- V4Fe3Ir [P4/mmm]: ML-r²SCAN imaginary part of the interband dielectric function at 1 eV 39.6